Properties predicted by machine learning for materials that may not exist (not calculations)

## triclinic ZnAl2NaO6 in P-1, triclinic, Al–Zn antisite pair, charge: 0
ML-r²SCAN results
formation energy of a close antisite pair: 0.1 eV

## cubic Fe6Mo6C in Fd-3m, cubic, Fe–Mo antisite pair, charge: 0
ML-r²SCAN results
formation energy of a close antisite pair: 0.7 eV

## cubic Bi4Cu3Sc3 in I-43d, cubic, Bi–Cu antisite pair, charge: 0
ML-r2SCAN+rVV10 results
formation energy of a close antisite pair: 4.1 eV

## BaPt2Ca2 in P21/c, Ca and Pt on each other's sites, charge: 0
ML-r²SCAN results
formation energy of a close antisite pair: 2.8 eV

## orthorhombic NiY2Te in Cmcm, orthorhombic, Y–Te antisite pair, charge: 0
ML-r²SCAN results
formation energy of a close antisite pair: 4.2 eV

## tetragonal Ga2InLa5 in I4/mcm, tetragonal, Ga–La antisite pair, charge: 0
ML-r²SCAN results
formation energy of a close antisite pair: 1.9 eV

## In4GeSb2Se in I-42m, Sb and Se on each other's sites, charge: 0
ML-r2SCAN+rVV10 results
formation energy of a close antisite pair: 0.0 eV

## tetragonal Ni2ZrB2 in I4/mmm, tetragonal, Ni–Zr antisite pair, charge: 0
ML-r²SCAN results
formation energy of a close antisite pair: 4.8 eV

## orthorhombic Ca3Ta in Immm, orthorhombic, Ta–Ca antisite pair, charge: 0
ML-r²SCAN results
formation energy of a close antisite pair: 2.0 eV

## orthorhombic ordered Mg0.5Hg0.5Se in Pmn21, orthorhombic, Mg–Hg antisite pair, charge: 0
ML-r2SCAN+rVV10 results
formation energy of a close antisite pair: 0.0 eV

## tetragonal MnHf4V5 in P4/mmm, tetragonal, Hf–V antisite pair, charge: 0
ML-r²SCAN results
formation energy of a close antisite pair: 0.5 eV

## orthorhombic Zn3LaCa2 in Cmmm, orthorhombic, La–Ca antisite pair, charge: 0
ML-r²SCAN results
formation energy of a close antisite pair: 0.1 eV

## monoclinic Be4Hg3Te7 in C2, monoclinic, Te–Be antisite pair, charge: 0
ML-r²SCAN results
formation energy of a close antisite pair: 3.9 eV

## A15 Cr3Si, Cr–Si antisite pair, charge: 0
ML-r²SCAN results
formation energy of a close antisite pair: 2.8 eV

## rhombohedral Be5CN2 in R-3m, rhombohedral, Be–N antisite pair, charge: 0
ML-r²SCAN results
formation energy of a close antisite pair: 7.2 eV

## orthorhombic Au3SbS4 in Pmn21, orthorhombic, Sb–Au antisite pair, charge: 0
ML-r²SCAN results
formation energy of a close antisite pair: 1.2 eV

## hexagonal Zr2CTe in P63/mmc, hexagonal, C–Te antisite pair, charge: 0
ML-r²SCAN results
formation energy of a close antisite pair: 4.3 eV

## cubic AlIr6O8 in Fm-3m, cubic, Al–Ir antisite pair, charge: 0
ML-r²SCAN results
formation energy of a close antisite pair: 1.8 eV

## orthorhombic Rh6Mg5Si in Cmmm, orthorhombic, Rh–Mg antisite pair, charge: 0
ML-r²SCAN results
formation energy of a close antisite pair: 1.9 eV

## orthorhombic Mg3Ca4Si2Ge3 in Fmmm, orthorhombic, Ge–Si antisite pair, charge: 0
ML-r²SCAN results
formation energy of a close antisite pair: 0.0 eV

## monoclinic InPt2Ca2 in C2/c, monoclinic, In–Pt antisite pair, charge: 0
ML-r²SCAN results
formation energy of a close antisite pair: 1.4 eV

## GeAs4Se8 in F-43m, As and Ge on each other's sites, charge: 0
ML-r2SCAN+rVV10 results
formation energy of a close antisite pair: 0.8 eV

## hexagonal Nb3LiS6 in P6322, hexagonal, Nb–Li antisite pair, charge: 0
ML-r²SCAN results
formation energy of a close antisite pair: 3.0 eV